Q: What does ML-r2SCAN meta-GGA give for the (101) surface of ZnAlYS4 in Imma (from the bulk band edges)?
A: The VBM depth below vacuum is 5.07 eV.

Q: What does ML-r2SCAN meta-GGA give for monoclinic Sn₂OsO₅(OH) in #8?
A: The hole mass is 1.82 m0.

Task: estimate the ML-r2SCAN with HSE06's shift result for amorphous germanium-tellurium-selenium (10 at.% Ge, 22 at.% Te and 68 at.% Se) (remark: a learned potential made the glass; this method failed a lab check).
Answer: predicted optical band gap (Tauc) 1.17 eV

Task: estimate the ML-r2SCAN+rVV10 with HSE06 band edges result for an Y (0001) contact to GaTe monolayer (remark: this method failed a lab check).
Answer: n-type Schottky barrier 1.00 eV